| crystal | symmetry | method | estimated bandgap [eV] |
|---|---|---|---|
| InPd7As2Te2 | I4/mmm, tetragonal | ML-r²SCAN | 0.00 |